a-Si-Al-Hf-O-N (cation ratio Si:Al:Hf = 54:43:3, N/(N+O) = 0.5) / ML-r2SCAN+rVV10 (remark: a learned potential made the glass) / energy of formation ΔE_f: -2.08 eV per atom
a-SiBCN (atomic ratio Si:B:C:N = 28:8:34:30, mass density 2.743 g cm⁻³) / ML-r2SCAN+rVV10 (remark: a learned potential made the glass) / energy of formation ΔE_f: -0.29 eV per atom
a-Si₀.₁₉₄C₀.₈₀₆:H (28 at.% H, mass density 1.864 g cm⁻³) / ML-r2SCAN+rVV10 (remark: a learned potential made the glass) / energy of formation ΔE_f: 0.27 eV per atom
amorphous Si65Ge31Ba4 oxide / ML-r2SCAN+rVV10 (remark: a learned potential made the glass) / energy of formation ΔE_f: -2.60 eV per atom
amorphous Al45Y36Si19 oxynitride with 52% N / ML-r2SCAN+rVV10 (remark: a learned potential made the glass) / energy of formation ΔE_f: -2.38 eV per atom
a-BSiPOx (B:Si:P = 52:39:9) / ML-r2SCAN+rVV10 (remark: a learned potential made the glass) / energy of formation ΔE_f: -2.68 eV per atom
a-NaSiOx (Na:Si = 62:38) / ML-r2SCAN+rVV10 (remark: a learned potential made the glass) / energy of formation ΔE_f: -2.57 eV per atom
a-Ti–Si–Sb–S (27 at.% Ti, 18 at.% Si, 23 at.% Sb and 32 at.% S) / ML-r2SCAN+rVV10 (remark: a learned potential made the glass) / energy of formation ΔE_f: -0.56 eV per atom
amorphous Ag64In25Zr11 oxide / ML-r2SCAN+rVV10 (remark: a learned potential made the glass) / energy of formation ΔE_f: -1.42 eV per atom
a-Ga–Te–Se (19 at.% Ga, 16 at.% Te and 65 at.% Se) / ML-r2SCAN+rVV10 (remark: a learned potential made the glass) / energy of formation ΔE_f: -0.22 eV per atom
a-Al-Sc-O-N (cation ratio Al:Sc = 86:14, N/(N+O) = 0.05) / ML-r2SCAN+rVV10 (remark: a learned potential made the glass) / energy of formation ΔE_f: -3.20 eV per atom
a-ZnSnWTiOx (Zn:Sn:W:Ti = 65:25:7:3) / ML-r2SCAN+rVV10 (remark: a learned potential made the glass) / energy of formation ΔE_f: -1.76 eV per atom
amorphous zinc gallium oxide (Ga/(Zn+Ga) = 0.1) / ML-r2SCAN+rVV10 (remark: a learned potential made the glass) / energy of formation ΔE_f: -1.58 eV per atom
a-AlHfMgYOx (Al:Hf:Mg:Y = 47:23:16:14) / ML-r2SCAN+rVV10 (remark: a learned potential made the glass) / energy of formation ΔE_f: -3.42 eV per atom
amorphous hafnium scandium aluminum oxide (Sc/(Hf+Sc+Al) = 0.18, Al/(Hf+Sc+Al) = 0.05) / ML-r2SCAN+rVV10 (remark: a learned potential made the glass) / energy of formation ΔE_f: -3.73 eV per atom
In–Ga–Sb metallic glass (63 at.% In, 9 at.% Ga and 28 at.% Sb) / ML-r2SCAN+rVV10 (remark: a learned potential made the glass) / energy of formation ΔE_f: 0.04 eV per atom
Mo–W–Co–P metallic glass (55 at.% Mo, 18 at.% W, 16 at.% Co and 11 at.% P) / ML-r2SCAN meta-GGA (remark: a learned potential made the glass) / energy of formation ΔE_f: 0.13 eV per atom
a-SiBAlOx (Si:B:Al = 59:31:10) / ML-r2SCAN+rVV10 (remark: a learned potential made the glass) / energy of formation ΔE_f: -2.85 eV per atom
a-TaTiZrOx (Ta:Ti:Zr = 66:25:9) / ML-r2SCAN+rVV10 (remark: a learned potential made the glass) / energy of formation ΔE_f: -3.14 eV per atom
amorphous Zr34Ni33Al33 oxide / ML-r2SCAN+rVV10 (remark: a learned potential made the glass) / energy of formation ΔE_f: -3.03 eV per atom
a-ZrTaNbOx (Zr:Ta:Nb = 65:32:3) / ML-r2SCAN+rVV10 (remark: a learned potential made the glass) / energy of formation ΔE_f: -3.42 eV per atom
a-Co–Si (44 at.% Co and 56 at.% Si, mass density 2.680 g cm⁻³) / ML-r2SCAN+rVV10 (remark: a learned potential made the glass) / energy of formation ΔE_f: -0.03 eV per atom
amorphous Si73Zn27 oxynitride with 50% N / ML-r2SCAN+rVV10 (remark: a learned potential made the glass) / energy of formation ΔE_f: -1.73 eV per atom
a-Hf–In–Se (18 at.% Hf, 14 at.% In and 68 at.% Se) / ML-r2SCAN+rVV10 (remark: a learned potential made the glass) / energy of formation ΔE_f: -0.96 eV per atom